Machine-learning estimates, not calculations

Task: estimate the surrogate r2SCAN+rVV10 result for hexagonal ZrB₂(101̄1) covered by hexagonal Tl(0001).
Answer: work of separation (WoS) 1.62 J m⁻²

Q: What does surrogate r2SCAN+rVV10 give for orthorhombic ZnSiN₂(010) covered by orthorhombic Ru₂Si(010) (remark: this method failed a lab check: work of separation)?
A: The work of separation (WoS) is 2.59 J m⁻².

Task: estimate the surrogate r2SCAN+rVV10 result for Be(0001) on BeAl2O4(101) (olivine structure) (remark: this method failed a lab check: a work of adhesion's change between two substrates).
Answer: interfacial cleavage energy 1.16 J m⁻²

Task: estimate the surrogate r2SCAN+rVV10 result for P63/mmc Ti2AlN(0001) on I-42d CuInS2(110) (remark: this method failed a lab check: work of separation).
Answer: work of separation (WoS) 3.18 J m⁻²

Task: estimate the surrogate r2SCAN+rVV10 result for P6222 TaGe2(10-10) on F-43m GaAs(110) (remark: this method failed a lab check: work of separation).
Answer: work of separation (WoS) 1.55 J m⁻²

Task: estimate the surrogate r2SCAN+rVV10 result for cubic ThGe(100) covered by tetragonal Pa(110).
Answer: work of separation (WoS) 2.36 J m⁻²

Q: What does surrogate r2SCAN+rVV10 give for cubic CdF₂(110) covered by tetragonal TiH₂(112) (remark: this method failed a lab check: work of separation)?
A: The work of separation (WoS) is 1.73 J m⁻².

Task: estimate the surrogate r2SCAN+rVV10 result for Sr(111) on Fe2P-structured Pd₂Si(0001) (remark: this method has passed no lab check, and failed one on pairs that react).
Answer: interfacial cleavage energy 2.06 J m⁻²

Task: estimate the surrogate r2SCAN+rVV10 result for CuAu(101) on delafossite-structured PtCoO₂(112̄0) (remark: this method has passed no lab check, and failed one on pairs that react).
Answer: interfacial cleavage energy 1.95 J m⁻²

Q: What does surrogate r2SCAN+rVV10 give for orthorhombic CdUO₄(010) covered by cubic BAs(100)?
A: The work of separation (WoS) is 1.42 J m⁻².

Task: estimate the surrogate r2SCAN+rVV10 result for orthorhombic BeO₂H₂(001) covered by cubic NiSi₂(111) (remark: this method failed a lab check: work of separation).
Answer: work of separation (WoS) 0.48 J m⁻²

Task: estimate the surrogate r2SCAN+rVV10 result for Cu(001) on TaN-terminated TaN(101̄1) (tungsten carbide type) (remark: this method has passed no lab check, and failed one on pairs that react).
Answer: interfacial cleavage energy 2.83 J m⁻²

Q: What does surrogate r2SCAN+rVV10 give for cubic GeTe(100) covered by tetragonal Sr₂ZnN₂(001)?
A: The work of separation (WoS) is 0.63 J m⁻².

Q: What does surrogate r2SCAN+rVV10 give for rhombohedral KPrO₂(101̄4) covered by orthorhombic IrGe(011) (remark: this method failed a lab check: work of separation)?
A: The work of separation (WoS) is 1.08 J m⁻².

Task: estimate the surrogate r2SCAN+rVV10 result for cubic Na(100) covered by cubic NiSi₂(110).
Answer: work of separation (WoS) 1.29 J m⁻²

Task: estimate the surrogate r2SCAN+rVV10 result for Pm-3m FeRh(100) on Fm-3m TiC(100).
Answer: work of separation (WoS) 4.24 J m⁻²

Task: estimate the surrogate r2SCAN+rVV10 result for cubic Ge(100) covered by tetragonal BaNb₇O₉(001) (remark: this method failed a lab check: work of separation).
Answer: work of separation (WoS) 1.45 J m⁻²

Q: What does surrogate r2SCAN+rVV10 give for orthorhombic ScSi(010) covered by cubic TiIr₃(111)?
A: The work of separation (WoS) is 3.58 J m⁻².

Task: estimate the surrogate r2SCAN+rVV10 result for tetragonal Zr₃GeO₈(001) covered by cubic NbC(100) (remark: this method failed a lab check: work of separation).
Answer: work of separation (WoS) 1.48 J m⁻²

Task: estimate the surrogate r2SCAN+rVV10 result for rhombohedral Mo₃Te₄(101̄1) covered by W(100) [Im3̄m].
Answer: work of separation (WoS) 2.63 J m⁻²

Q: What does surrogate r2SCAN+rVV10 give for orthorhombic SrGa₂Te₄(010) covered by trigonal Ni₂In₃(0001) (remark: this method failed a lab check: work of separation)?
A: The work of separation (WoS) is 0.64 J m⁻².

Task: estimate the surrogate r2SCAN+rVV10 result for cubic ThRh₃(111) covered by orthorhombic TiGe₂(010).
Answer: work of separation (WoS) 3.34 J m⁻²

Q: What does surrogate r2SCAN+rVV10 give for orthorhombic Ag₂SO₄(011) covered by cubic CoCr₂O₄(110)?
A: The work of separation (WoS) is 1.11 J m⁻².

Task: estimate the surrogate r2SCAN+rVV10 result for tetragonal Mg₂NF(001) covered by tetragonal HfO₂(001).
Answer: work of separation (WoS) 0.92 J m⁻²